Estimates for ideal, clean interfaces

crystal & method & remark & interfacial work of separation [J/m^2] \\
\hline
tetragonal MoO$_2$(101) deposited on hcp Er(10$\bar{1}$1) & ML-predicted r2SCAN+rVV10 & - & 4.77 \\
tetragonal BiOI(001) deposited on orthorhombic Ta$_3$N$_5$(001) & ML-predicted r2SCAN+rVV10 & - & 0.39 \\
P63/mmc Mg(0001) on P4/mmm TlAlF4(001) & ML-predicted r2SCAN+rVV10 & this method failed a lab check: work of separation & 0.14 \\
cubic Ca(110) deposited on rhombohedral KDyS$_2$(10$\bar{1}$4) & ML-predicted r2SCAN+rVV10 & this method failed a lab check: work of separation & 1.05 \\
rhombohedral Sr$_3$P$_2$O$_8$(0001) deposited on chalcopyrite AgInTe$_2$(001) & ML-predicted r2SCAN+rVV10 & - & 0.31 \\
orthorhombic CaH$_2$(100) deposited on thortveitite-type Lu$_2$Si$_2$O$_7$(110) & ML-predicted r2SCAN+rVV10 & - & 1.12 \\
B2 ErMg(110) deposited on hexagonal WN(10$\bar{1}$0) & ML-predicted r2SCAN+rVV10 & - & 3.26 \\
orthorhombic HfSi$_2$(001) deposited on cubic La(110) & ML-predicted r2SCAN+rVV10 & - & 2.59 \\